Task: estimate the ML-r2SCAN+rVV10 result for rhombohedral RbKAl2Cl8 (space group No. 148).
Answer: E_f -2.10 eV atom⁻¹